Surrogate-model predictions

We ran ML-predicted DFT-HSE06 on P on O's site next to interstitial Mn in bixbyite In2O3 [Ia-3] (remark: shallow levels aren't counted) and found that its transition level above valence band (+7/+5) is 0.75 eV.

When the Ca-Ga pair (Ca(In)–Ga(Zn)) in monoclinic InGaZnO4 (IGZO) [P2/m, No. 10] (long-range-ordered alloy) is calculated with ML-predicted DFT-HSE06 (remark: shallow levels aren't counted), the transition level above valence band (+1/0) is 0.13 eV.

When the As-Cu pair (As(Ge)–Cu(i)) in rutile germanium dioxide is calculated with ML-estimated DFT-HSE06 (remark: shallow levels aren't counted), the transition level above valence band (+2/0) is 2.9 eV.

We ran ML-estimated DFT-HSE06 on Sn on C's site next to a vacancy of Si in 4H-SiC [P63mc] (remark: shallow levels aren't counted) and found that its transition level above valence band (-1/-2) is 2.42 eV.